Tl(0001)/LiAlO2(100) interface; ML-r2SCAN+rVV10 (remark: this method failed a lab check); work of interfacial separation per unit area 0.35 J/m2
monolayer MoSi2N4 on Ga(010); ML-r2SCAN+rVV10 with HSE06 band edges (remark: this method failed a lab check); electron Schottky barrier 0.79 eV
C7H4FeN2O6 (Pna21, No. 33); ML-r²SCAN; high-frequency dielectric constant 3.63
As16Si6Se45Te33 glass; an ML model of a learned potential; ρ_mass 4.61 g/cc
Sr2MgSi2O7 (P-421m); ML-r²SCAN (remark: without LO-TO splitting); maximum zone-center phonon frequency (no LO-TO splitting) 1023 cm⁻¹
Fe8Be4Ge3P (C222, No. 21); ML-r²SCAN; estimated VBM–CBM gap 0.00 eV
In2P2O7 (Cm, No. 8); ML-r2SCAN+U and HSE06; ε(0) 14.3
Ga4Al6Sc3Hf5Ca2 (R3m, No. 160); ML-r²SCAN; bulk modulus B 87 GPa
AgSbF6(110) (Ia-3) covered by K2PtCl4(100) (P4/mmm); ML-r2SCAN+rVV10 (remark: this method failed a lab check); interface separation energy 0.35 J/m2
Ca(BrO4)2·4H2O (P-1, No. 2); ML-HSE; estimated VBM–CBM gap 5.73 eV
Al2Sc2InSb5 (C2, No. 5); ML-r²SCAN; r2SCAN electronic dielectric constant 13.5
amorphous Si34S51Se15; ML-r2SCAN with HSE06's shift (remark: a learned potential made the glass; this method failed a lab check); estimated E_Tauc 3.14 eV
NdSeCl (Pma2); ML-r²SCAN (remark: without LO-TO splitting); maximum zone-center phonon frequency (no LO-TO splitting) 232 cm⁻¹
MgSb2 (P-1), (02-1) surface, from the bulk band edges; ML-r2SCAN+rVV10; valence band maximum below the vacuum level 4.75 eV
RuCoAsO6 (P-31c, No. 163), (3-1-21)-oriented surface; ML-r2SCAN+U+rVV10; valence band maximum below the vacuum level 6.61 eV
MnFC2O3 (P21/c, No. 14), at 300 kelvin; ML-r²SCAN; κ_lat without phonon-isotope scattering 2.08 W/m·K
NaK5Ge2O7 (P21/c, No. 14); ML-r²SCAN; effective mass of holes 17.0 m₀
monolayer PtS2 on NiAl(110); ML-r2SCAN+rVV10; unrelaxed separation energy per unit area 1.35 J/m2
TiK2O5 (Pnma, No. 62), (101)-oriented surface, from the bulk band edges; ML-HSE; valence band maximum below the vacuum level 5.28 eV
MgSiN2 (I-42d, No. 122), missing N atom; ML-DD-RSH-CAM (remark: further charges may be stable); trap level Et − Ev (+/0) 4.39 eV
Al(001)/TeO2(100) interface; ML-r2SCAN+rVV10 with HSE06 band edges; electron Schottky barrier 1.66 eV
GaGe7 (P-43m, No. 215), Ge_Ga–Ga_Ge double antisite, charge: 0; ML-r²SCAN; E_f (close antisite pair) 0.01 eV
Mn3RhMg2Si4 (P-4m2, No. 115); ML-r²SCAN; ωp 2.71 eV
PtSb(10-11) (P63/mmc)/SrCaSi(100) (Pnma) contact; ML-r2SCAN+rVV10 with HSE06 band edges (remark: this method failed a lab check); electron Schottky barrier 0.50 eV
Nb4Ta3B4C4 (Immm, No. 71); ML-r²SCAN; shear modulus 217 GPa
BiHoS3 (Pnma); ML-r²SCAN (remark: without LO-TO splitting); maximum zone-center phonon frequency (no LO-TO splitting) 311 cm⁻¹
RbMgAsO4·H2O (Pmn21, No. 31), (100)-oriented surface, from the bulk band edges; ML-r²SCAN; valence band maximum below the vacuum level 6.84 eV
LiCaN (P42/mmc); ML-r²SCAN; formation energy from the elements -0.75 eV atom⁻¹
W5Si3/Ge(111); ML-r2SCAN with HSE06 band edges (remark: this method failed a lab check); electron Schottky barrier 0.65 eV
TaHoO4 (P2/c, No. 13); ML-r²SCAN; r2SCAN electronic dielectric constant 4.31
Ge34As21Se33Te12 glass; ML-r2SCAN with HSE06's shift (remark: a learned potential made the glass; this method failed a lab check); estimated E_Tauc 0.85 eV
Ga3SbO6 (R-3, No. 148); ML-r2SCAN+U; estimated VBM–CBM gap 2.51 eV